Rough figures, taken from calculations and perturbed at random

When H interstitial migration in hexagonal BN (charge state -1) is calculated with approximate HSE06, the migration energy barrier Em parallel to the (0 0 1) plane is 0.27 eV.
We ran approximate HSE06 on a complex of B incorporated on the Si sublattice and O incorporated on the N sublattice in beta-Si3N4 and found that its association energy (positive if bound) for EF at the VBM is 0.84 eV.
We ran approximate HSE06 on a complex of N incorporated on the O sublattice and a H interstitial in monoclinic ZrO2 and found that its association energy (positive if bound) for N_O^{1-} + H_i^{1-} -> (N_O–H_i)^{2-} is -0.36 eV.
When a complex of Ti incorporated on the Hf sublattice and a Li interstitial in monoclinic HfO2 is calculated with approximate HSE06, the E(0/1-) - E_VBM is 5.01 eV.
When a complex of Ge incorporated on the La sublattice and a H interstitial in hexagonal La2O3 [P-3m1] is calculated with approximate HSE06 (remark: the host may rearrange around Ge_La–H_i(-2)), the association energy (positive if bound) for Ge_La^{1-} + H_i^{1-} -> (Ge_La–H_i)^{2-} is 0.21 eV.
When a complex of P incorporated on the S sublattice and P incorporated on the S sublattice in 2H-MoS2 [P6_3/mmc] is calculated with approximate HSE06 (remark: P_S–P_S(-2) has its parts in two layers), the association energy (positive if bound) for EF at midgap is -0.3 eV.
When a complex of Cl incorporated on the Te sublattice and In incorporated on the Cd sublattice in CdTe is calculated with approximate HSE06, the association energy (positive if bound) for Cl_Te^{1+} + In_Cd^{1+} + 2 e⁻ -> (Cl_Te–In_Cd)^{0} is 0.71 eV.
We ran approximate HSE06 on a complex of La incorporated on the Hf sublattice and Si on the Hf site in HfSiO4 [I4_1/amd] (remark: the host may rearrange around La_Hf–Si_Hf(+1)) and found that its E(1+/0) - E_VBM is 1.12 eV.
When As on N's site next to a vacancy of N in wurtzite GaN [P63mc] is calculated with approximate HSE06, the association energy (positive if bound) for neutral defects is 0.87 eV.
We ran approximate HSE06 on C on O's site next to a vacancy of O in β-Ga2O3 [C2/m] and found that its association energy (positive if bound) for C_O^{0} + Va_O^{0} -> (C_O–Va_O)^{0} is 0.49 eV.
We ran approximate HSE06 on La on Hf's site next to Sr on Hf's site in HfZrO4 [Pc] (an ordered alloy) (remark: the host may rearrange around La_Hf–Sr_Hf(-1)) and found that its E(1-/3-) - E_VBM is 1.32 eV.
We ran approximate HSE06 on Br interstitial migration in θ-Al2O3 (charge state +1) and found that its migration energy along [0 1 0] is 0.27 eV.
When a complex of Bi at a substitutional site and Zn at a substitutional site in Si is calculated with approximate HSE06, the association energy (positive if bound) for Bi_Si^{1+} + Zn_Si^{1-} -> (Bi_Si–Zn_Si)^{0} is 0.98 eV.
When a complex of P incorporated on the C sublattice and a C interstitial in 4H-SiC is calculated with approximate HSE06, the association energy (positive if bound) for P_C^{1+} + C_i^{0} -> (P_C–C_i)^{1+} is 0.17 eV.
When H interstitial migration in ordered zinc blende SiGe (charge state +1) is calculated with approximate HSE06, the 3D migration energy barrier Em is 0.42 eV.
We ran approximate HSE06 on a complex of As incorporated on the Ge sublattice and a vacant O site in rutile GeO2 [P4_2/mnm] and found that its association energy (positive if bound) for As_Ge^{1+} + Va_O^{2+} -> (As_Ge–Va_O)^{3+} is -0.77 eV.
When a complex of Mg incorporated on the Ti sublattice and Na incorporated on the Sr sublattice in tetragonal SrTiO3 is calculated with approximate HSE06 (remark: sensitive to the host's soft mode; the perfect host can distort, which the reference lacks), the association energy (positive if bound) for EF at the CBM is 0.21 eV.
We ran approximate HSE06 on a complex of F incorporated on the O sublattice and Mo incorporated on the In sublattice in c-In2O3 and found that its E(4+/3+) - E_VBM is 1.12 eV.
We ran approximate r2SCAN on Y migration by the vacancy mechanism in GaP [F-43m] (zinc-blende, on Ga's site, paired with a vacancy of Ga, charge -3) and found that its 3D migration energy barrier Em is 2.66 eV.
We ran approximate HSE06 on a complex of Si incorporated on the In sublattice and Zn incorporated on the Ga sublattice in CuAu-type InGaAs2 (an ordered alloy) and found that its association energy (positive if bound) for neutral defects is 1.19 eV.
When Cl migration by the vacancy mechanism in MgO [Fm-3m] (rock-salt, on O's site, paired with a vacancy of O, charge +1) is calculated with approximate r2SCAN (remark: At the highest saddle the closed shell isn't the lowest electronic state), the 3D migration energy barrier Em is 4.55 eV.
When Li interstitial migration in AlN (charge state +1) is calculated with approximate HSE06, the migration energy along [0 0 1] is 1.43 eV.
We ran approximate HSE06 on a complex of As incorporated on the Si sublattice and N incorporated on the O sublattice in quartz (SiO2) [P3_221] and found that its association energy (positive if bound) for neutral defects is 3.53 eV.
We ran approximate HSE06 on a complex of N incorporated on the O sublattice and Nb incorporated on the Sn sublattice in rutile SnO2 (remark: N_O–Nb_Sn(+6) may not be converged; the host may rearrange around N_O–Nb_Sn(+6)) and found that its E(6+/1+) - E_VBM is 0.45 eV.
We ran approximate r2SCAN on diffusion of Be-site Ni via Be vacancies in wurtzite BeO (charge state -2, unpaired electrons: 2) and found that its migration energy barrier Em parallel to the (0 0 1) plane is 1.64 eV.
We ran approximate HSE06 on a complex of C incorporated on the S sublattice and Nb incorporated on the W sublattice in 2H-WS2 and found that its E(1-/2-) - E_VBM is 1 eV.
We ran approximate HSE06 on a complex of a H interstitial and a H interstitial in cubic BAs and found that its association energy (positive if bound) for neutral defects is 2.34 eV.
We ran approximate HSE06 on a complex of Sr incorporated on the La sublattice and a H interstitial in rhombohedral LaAlO3 [R-3c] and found that its association energy (positive if bound) for EF at the VBM is -0.21 eV.